Machine-learning estimates, not calculations

According to ML-r2SCAN+rVV10, a film of Pm-3m YMg(111) on Fm-3m Cu(111) has a work of separation per unit area of 2.41 J/m^2.

According to ML-r2SCAN+rVV10, Ga(010) deposited on V2C(111) (remark: this method has passed no lab check, and failed one on pairs that react) has an interface separation energy of 3.06 J/m^2.

At the ML-r2SCAN+rVV10 level, a film of Fm-3m Co2MnGe(111) on Fm-3m Ir(111) shows a work of separation per unit area of 4.92 J/m^2.

At the ML-r2SCAN+rVV10 level, a film of Fm-3m Pt(111) on P4/nmm BaHI(001) (remark: this method failed a lab check: work of separation) shows a work of separation per unit area of 0.81 J/m^2.

At the ML-r2SCAN+rVV10 level, P63/mmc Ti2GaC(0001) on Fm-3m ScSe(100) shows a work of separation per unit area of 2.53 J/m^2.

At the ML-r2SCAN+rVV10 level, a film of P63/mmc C(0001) on Pnma FeB(110) shows a work of separation per unit area of 0.06 J/m^2.

At the ML-r2SCAN+rVV10 level, P-3m1 Ta2C(10-10) on P-3m1 La2O2Se(01-11) (remark: this method failed a lab check: work of separation) shows a work of separation per unit area of 1.87 J/m^2.

According to ML-r2SCAN+rVV10, a film of R-3m SrCN2(01-12) on Fd-3m La2Zr2O7(110) has a work of separation per unit area of 0.88 J/m^2.

According to ML-r2SCAN+rVV10, a film of Pnna BiNbO4(100) on P-3m1 MgBe2N2(0001) has a work of separation per unit area of 1.11 J/m^2.

According to ML-r2SCAN+rVV10, P4/nmm BaHCl(101) on Fm-3m RbH(100) has a work of separation per unit area of 0.27 J/m^2.

According to ML-r2SCAN+rVV10, a film of P-6m2 ZrTe(10-10) on Fm-3m Na2Te(110) (remark: this method failed a lab check: work of separation) has a work of separation per unit area of 0.28 J/m^2.

At the ML-r2SCAN+rVV10 level, Pnma CoB(110) on I41/amd Mo2N(001) shows a work of separation per unit area of 3.98 J/m^2.

At the ML-r2SCAN+rVV10 level, a film of Fm-3m Li2Te(111) on Pnma PbBr2(001) shows a work of separation per unit area of 0.43 J/m^2.

At the ML-r2SCAN+rVV10 level, a film of R32 Ni3S2(21-31) on P63/mmc Mg(10-11) shows a work of separation per unit area of 1.54 J/m^2.

According to ML-r2SCAN+rVV10, a film of Pm-3m PrHg(100) on Fm-3m Pt(111) has a work of separation per unit area of 4.43 J/m^2.

At the ML-r2SCAN+rVV10 level, Fm-3m Cu(111) on Pna21 MgSiN2(100) (remark: this method failed a lab check: work of separation) shows a work of separation per unit area of 1.79 J/m^2.